Wherever a method is named below, the value is a machine-learned estimate of what it would give, not a calculation or measurement. Some random noise has been added.

Result for a layer of TiN(001) on a substrate of anti-CdI2-type Ta2C(01-11) with a sheet density of 4.8e14 H atoms per cm² sandwiched between them (remark: not checked against measurements), estimated r2SCAN level, relaxed adhesion energy (work per area to split the interface, minimized over which surface keeps the impurity): 1.3 J/m².
For NiAl(110) on Ta-ended Ta2B(001) (CuAl2 structure) with O at 13.5 atoms per nm² where the two meet (remark: this method has passed no lab check, and failed one on pairs that react), the estimated r2SCAN+rVV10 relaxed work of separation is 1.2 J/m².
The work of separation for an interface holding 5.9 atoms of Al per square nanometre between Ba(110) and N-ended Ti3AlN(001) (antiperovskite structure) (remark: not checked against measurements), according to estimated r2SCAN, is 1.63 J/m2.
The estimated r2SCAN functional places the interfacial work of separation for Co(0001) on A-type sesquioxide-type La2O3(0001) with 10.0 N atoms per square nanometre where the two meet (remark: not checked against measurements) at about 0.37 J/m2.
The table lists the estimated r2SCAN relaxed work of separation (impurity left on the energetically preferred surface) for an interface holding 1.4e15 atoms/cm² of C between Cu(001) and W5Si3(101) (W5Si3 structure) (remark: not checked against measurements) as 1.8 J/m2.
Going by estimated r2SCAN+rVV10, the relaxed work of separation (impurity left on the energetically preferred surface) for the Pt3Sn(111)-on-rutile-type MgF2(101) interface carrying H at 13.8 atoms per nm² (remark: this method failed a lab check: a work of adhesion's change between two substrates) should be 0.3 J/m².
Based on estimated r2SCAN+rVV10, the work of adhesion (energy per area to part the interface into relaxed surfaces, leaving the impurity where the energy is lower) for Ce(111) on TiSi2(111) (C54 structure) with P at an areal density of 11.9 nm^-2 trapped beneath the film (remark: this method has passed no lab check, and failed one on pairs that react) is estimated at about 0.93 J/m².
Property: relaxed separation energy per unit area; system: the Ir(111)/rhombohedral MoB2-type MoB2(10-14) interface after the addition of 2.9 atoms of N per square nanometre (remark: this method has passed no lab check, and failed one on pairs that react); estimated r2SCAN+rVV10 value: 3.3 J/m².
